Estimates, from a fitted model

For each compound: ML-estimated highest phonon frequency [meV]; ML-estimated bulk modulus K [GPa]
KTaFeBr6Cl3, 45, 13.7
SiAs2O7, 130, 83
ZnH2Se2F8, 190, 22.4
Cl18Cs4Pd2PtRb2, 44, 12.6
Hg2.6Cd0.4N2O8, 180, 36.4
CuHg2Te2PbO10, 97, 84
InO2, 94, 187
Sr2MnWS6, 55, 54
Cs2PrBMoO7, 160, 50
CeDy3CuSb5, 22, 72
SrCdGe, 23, 48.6
Cr2NiSe4, 34, 66
Mg0.98Zn0.02O, 58, 163
I-42d Be2OS, 94, 149
LaHgPd, 18, 76
Dy3SbP2, 34, 83
Sr3CoP2O9, 140, 94
K12DyGa3Co8O22, 86, 70
CaTi3S7, 51, 57
VAg4P3S10, 78, 31.6
EuGe6, 31, 64
TiSbRu, 31, 143
R-3m LiNiS2, 53, 54
BeSe0.96Te0.04, 69, 87